Surrogate-model predictions

Formula & Space group & Case & Functional & Remark & Result \\
\hline
rhombohedral perovskite AlLaO3 & - & titanium–selenium defect pair (Ti_{Al}–Se_{O}) & surrogate hybrid DFT (HSE06) & shallow levels aren't counted & transition level above valence band (+1/0) 4 eV \\
c-Si & - & magnesium–aluminum defect pair (Mg_{Si}–Al_{Si}) & estimated hybrid DFT (HSE06) & shallow levels aren't counted & transition level above valence band (0/-1) 0.39 eV \\
periclase (MgO) & - & chlorine–gallium defect pair (Cl_{i}–Ga_{Mg}) & ML-hybrid DFT (HSE06) & shallow levels aren't counted & transition level above valence band (+2/+1) 2.66 eV \\
beta-Ga2O3 & C2/m, No. 12 & hafnium–arsenic defect pair (Hf_{Ga}–As_{O}) & ML-predicted hybrid DFT (HSE06) & shallow levels aren't counted & transition level above valence band (+2/+1) 2.09 eV \\
HfO2 & Pca21 & In on Hf's site next to N on O's site & ML-predicted hybrid DFT (HSE06) & shallow levels aren't counted & transition level above valence band (+2/+1) 1.89 eV \\
m-ZrO2 & - & carbon–silver defect pair (C_{O}–Ag_{Zr}) & estimated hybrid DFT (HSE06) & shallow levels aren't counted & transition level above valence band (+3/+1) 2.46 eV \\
4H-SiC & P63mc, No. 186 & chromium–zinc defect pair (Cr_{i}–Zn_{Si}) & ML-estimated hybrid DFT (HSE06) & shallow levels aren't counted & transition level above valence band (0/-1) 2.05 eV \\
HfSiO4 & I41/amd & B on Si's site next to C on Si's site & estimated hybrid DFT (HSE06) & shallow levels aren't counted & transition level above valence band (-1/-3) 6.05 eV \\
zincite (ZnO) & - & strontium–silver defect pair (Sr_{Zn}–Ag_{Zn}) & ML-predicted hybrid DFT (HSE06) & shallow levels aren't counted & transition level above valence band (0/-1) 1.2 eV \\
tetragonal rutile SnO2 & - & nitrogen–tellurium defect pair (N_{i}–Te_{O}) & ML-predicted hybrid DFT (HSE06) & shallow levels aren't counted & transition level above valence band (+1/0) 2.16 eV \\
wurtzite AlN & P63mc & C on N's site next to interstitial O & ML-hybrid DFT (HSE06) & shallow levels aren't counted & transition level above valence band (+5/+4) 0.1 eV \\
β-Si3N4 & P63/m & K on Si's site next to Mg on Si's site & ML-predicted hybrid DFT (HSE06) & shallow levels aren't counted & transition level above valence band (-2/-3) 2.38 eV \\
c-In2O3 & - & titanium–silver defect pair (Ti_{In}–Ag_{In}) & ML-estimated hybrid DFT (HSE06) & shallow levels aren't counted & transition level above valence band (+1/0) 0.81 eV \\
wurtzite BeO & - & potassium–chlorine defect pair (K_{i}–Cl_{O}) & ML-estimated hybrid DFT (HSE06) & shallow levels aren't counted & transition level above valence band (+2/0) 7.22 eV \\
α-quartz SiO2 & P3221, No. 154 & nitrogen–carbon defect pair (N_{i}–C_{O}) & ML-hybrid DFT (HSE06) & shallow levels aren't counted & transition level above valence band (0/-1) 5.5 eV \\
wurtzite GaN & P63mc, No. 186 & zirconium–tungsten defect pair (Zr_{Ga}–W_{Ga}) & ML-predicted hybrid DFT (HSE06) & shallow levels aren't counted & transition level above valence band (+4/+3) 0.72 eV \\